Approximate values from a learned model for real and hypothetical materials (not simulated directly).

[ML-r2SCAN+rVV10] cubic VIr₃(111) on monoclinic HfSe₃(001) (remark: this method failed a lab check): work per unit area to separate the interface into two free surfaces = 1.62 J m-2
[ML-r2SCAN+rVV10] hexagonal GaN(101̄0) on orthorhombic Hf₃AlN(001) (remark: this method failed a lab check): work per unit area to separate the interface into two free surfaces = 3.10 J m-2
[ML-r2SCAN+rVV10] P63/mmc Ta3AlC2(0001) on I-42m Zr3GeO8(101) (remark: this method failed a lab check): work per unit area to separate the interface into two free surfaces = 2.46 J m-2
[ML-r2SCAN+rVV10] trigonal Ge₂Sb₂Te₅(0001) on rhombohedral CaPdF₆(011̄2) (remark: this method failed a lab check): work per unit area to separate the interface into two free surfaces = 0.40 J m-2
[ML-r2SCAN+rVV10] orthorhombic TiSi(110) on cubic ErAuSn(110) (remark: this method failed a lab check): work per unit area to separate the interface into two free surfaces = 2.21 J m-2
[ML-r2SCAN+rVV10] rhombohedral BaNiF₆(101̄0) on cubic BaSnO₃(100) (remark: this method failed a lab check): work per unit area to separate the interface into two free surfaces = 0.81 J m-2
[ML-r2SCAN+rVV10] hexagonal SrIn₂P₂(0001) on tetragonal Ba₂CaWO₆(112) (remark: this method failed a lab check): work per unit area to separate the interface into two free surfaces = 1.14 J m-2
[ML-r2SCAN+rVV10] cubic YPd₃(111) on orthorhombic SrZnO₂(001), coincidence cell 2 (remark: this method failed a lab check): work per unit area to separate the interface into two free surfaces = 1.87 J m-2
[ML-r2SCAN+rVV10] orthorhombic Si₂N₂O(110) on orthorhombic BaTiO₃(010) (remark: this method failed a lab check): work per unit area to separate the interface into two free surfaces = 1.95 J m-2
[ML-r2SCAN+rVV10] cubic Pd(111) on trigonal Ni₂In₃(0001) (remark: this method failed a lab check): work per unit area to separate the interface into two free surfaces = 3.20 J m-2
[ML-r2SCAN+rVV10] tetragonal AlGaAs₂(112) [zincblende (110)] on orthorhombic MgB₇(010) (remark: this method failed a lab check): work per unit area to separate the interface into two free surfaces = 1.85 J m-2
[ML-r2SCAN+rVV10] orthorhombic IrSi(101) on tetragonal Gd₂BiO₂(101) (remark: this method failed a lab check): work per unit area to separate the interface into two free surfaces = 1.62 J m-2
[ML-r2SCAN+rVV10] hexagonal CuS(0001) on orthorhombic P₂O₅(100) (remark: this method failed a lab check): work per unit area to separate the interface into two free surfaces = 0.21 J m-2
[ML-r2SCAN+rVV10] P63/mmc Ti(0001) on R-3m BaGeF6(11-20), fit 2 (remark: this method failed a lab check): work per unit area to separate the interface into two free surfaces = 2.07 J m-2
[ML-r2SCAN+rVV10] tetragonal SnF₄(001) on cubic LaN(100), coincidence cell 2 (remark: this method failed a lab check): work per unit area to separate the interface into two free surfaces = 1.08 J m-2
[ML-r2SCAN+rVV10] Fd-3m LaNi2(110) on I-42d CuGaS2(110) (remark: this method failed a lab check): work per unit area to separate the interface into two free surfaces = 2.14 J m-2